# Surrogate-model predictions for materials that may not exist (not calculations)

## Au (100)/Na3AgO2 (001) stack
ML-r2SCAN+rVV10 with HSE06 band edges results
remark: this method failed a lab check
electron barrier height: 1.81 eV

## ZrH2 (101)/BaS (100) stack
ML-r2SCAN+rVV10 with HSE06 band edges results
remark: this method failed a lab check
electron barrier height: 0.34 eV

## TiIr3 (110)/NdAlO3 (10-11) stack
ML-r2SCAN+rVV10 with HSE06 band edges results
remark: this method failed a lab check; 4f levels left out
electron barrier height: 1.98 eV

## Fm-3m Ag(100) on P-3m1 CaO2H2(0001)
ML-r2SCAN+rVV10 with HSE06 band edges results
remark: this method failed a lab check
electron barrier height: 3.53 eV